compound	space group	method	rigidity modulus [GPa]
MgAl4Cu2Sb2O11	Pbam	ML-r²SCAN	76
Pt2NiAl	I4/mmm, No. 139	ML-r2SCAN+rVV10	93
CuBr2 (copper dibromide)	R-3, No. 148	ML-r²SCAN	7
In2Cu2Pd3SeS7	Pca21, No. 29	ML-r2SCAN+rVV10	26
ordered Mg0.5Hg0.5Se0.25S0.75	P-3m1, No. 164	ML-r2SCAN+rVV10	17
Mg2Co3O8	P2/c, No. 13	ML-r2SCAN+U	72
ZnBe2SeS2	Cmc21, No. 36	ML-r2SCAN+rVV10	52
CeNiBr6	P-31m, No. 162	ML-r2SCAN+U+rVV10	9
C8H8I2As4	P-1, No. 2	ML-r2SCAN+rVV10	6
ordered In0.5Ga0.5AuS	Cmmm, No. 65	ML-r²SCAN	19
NaCeO(AsO4)	C2/c, No. 15	ML-r²SCAN	30
Sr8Bi4O3	C2, No. 5	ML-r2SCAN+rVV10	19